Estimated by a model fitted to DFT

Fm-3m Ir2P(110) on Pm-3m ThRh3(111)
functional: surrogate r²SCAN+rVV10
work per unit area to separate the interface into two free surfaces: 3.8 J m⁻²

Ba(110)/BaO-terminated cubic perovskite-type BaZrO3(001) interface
functional: surrogate r²SCAN+rVV10
remark: this method failed a lab check: a work of adhesion's change between two substrates
reversible work per unit area to separate the interface into two free surfaces: 0.7 J m⁻²

film of trigonal Sm2O2Se(01-11) on orthorhombic SrCaSi(001)
functional: surrogate r²SCAN+rVV10
work per unit area to separate the interface into two free surfaces: 1 J m⁻²

Fm-3m VN(100) on P63mc BeO(11-20)
functional: surrogate r²SCAN+rVV10
remark: this method failed a lab check: work of separation
work per unit area to separate the interface into two free surfaces: 0.5 J m⁻²

film of hexagonal Mg(0001) on α-Ta(111)
functional: surrogate r²SCAN+rVV10
work per unit area to separate the interface into two free surfaces: 2.6 J m⁻²

film of cubic RuAl(100) on cubic CaTe(100)
functional: surrogate r²SCAN+rVV10
remark: this method failed a lab check: work of separation
work per unit area to separate the interface into two free surfaces: 2 J m⁻²

Cmcm SrSn(010) on Pm-3m YbIn(111)
functional: surrogate r²SCAN+rVV10
work per unit area to separate the interface into two free surfaces: 1.2 J m⁻²

film of cubic HoTe(100) on tetragonal FeNi(101)
functional: surrogate r²SCAN+rVV10
work per unit area to separate the interface into two free surfaces: 2.1 J m⁻²

film of cubic Cs2PtCl6(111) on wurtzite-stannite Cu2MgSiS4(010)
functional: surrogate r²SCAN+rVV10
work per unit area to separate the interface into two free surfaces: 0.3 J m⁻²

Al3Sc(111)/A-type sesquioxide-type La2O3(0001) interface
functional: surrogate r²SCAN+rVV10
remark: this method failed a lab check: a work of adhesion's change between two substrates
reversible work per unit area to separate the interface into two free surfaces: 1.2 J m⁻²

Sr(111)/rock salt-type KCl(001) interface
functional: surrogate r²SCAN+rVV10
remark: this method failed a lab check: a work of adhesion's change between two substrates
reversible work per unit area to separate the interface into two free surfaces: 0.2 J m⁻²

film of orthorhombic Pd2B(101) on tetragonal ZrH2(112)
functional: surrogate r²SCAN+rVV10
work per unit area to separate the interface into two free surfaces: 3.2 J m⁻²

film of trigonal CaZn2As2(0001) on tetragonal KAgO(110)
functional: surrogate r²SCAN+rVV10
work per unit area to separate the interface into two free surfaces: 0.6 J m⁻²

film of monoclinic Sr2Ru3O10(100) on cubic V3Si(111)
functional: surrogate r²SCAN+rVV10
work per unit area to separate the interface into two free surfaces: 3.7 J m⁻²

film of tetragonal Mn2Au(001) on NaCl-type ThP(100)
functional: surrogate r²SCAN+rVV10
work per unit area to separate the interface into two free surfaces: 2.1 J m⁻²

P4/nmm AgLaOS(001) on Fm-3m GeTe(100)
functional: surrogate r²SCAN+rVV10
work per unit area to separate the interface into two free surfaces: 0.9 J m⁻²

film of scheelite-type CaWO4(001) on layered perovskite Ca3Ti2O7(100)
functional: surrogate r²SCAN+rVV10
work per unit area to separate the interface into two free surfaces: 1.3 J m⁻²

film of hexagonal Zr3Al3C5(0001) on bcc Cs(111)
functional: surrogate r²SCAN+rVV10
work per unit area to separate the interface into two free surfaces: 0.7 J m⁻²

TiAl(101)/pseudobrookite-type Ta3N5(011) interface
functional: surrogate r²SCAN+rVV10
remark: this method failed its lab check
reversible work per unit area to separate the interface into two free surfaces: 2.4 J m⁻²

Fm-3m ScAs(100) on I-42d CuInS2(101)
functional: surrogate r²SCAN+rVV10
remark: this method failed a lab check: work of separation
work per unit area to separate the interface into two free surfaces: 0.6 J m⁻²

film of cubic LaMg(110) on rhombohedral Bi(01-12)
functional: surrogate r²SCAN+rVV10
work per unit area to separate the interface into two free surfaces: 1.8 J m⁻²

film of hexagonal Dy(10-10) on monoclinic Nb6C5(11-1)
functional: surrogate r²SCAN+rVV10
work per unit area to separate the interface into two free surfaces: 3.5 J m⁻²

Ce(001) on Si-ended La2SiO5(010) (X1 oxyorthosilicate structure)
functional: surrogate r²SCAN+rVV10
remark: this method failed a lab check: a work of adhesion's change between two substrates
reversible work per unit area to separate the interface into two free surfaces: 1.1 J m⁻²

I4/mmm Mn2Au(110) on P-3m1 PtTe2(0001)
functional: surrogate r²SCAN+rVV10
work per unit area to separate the interface into two free surfaces: 1.2 J m⁻²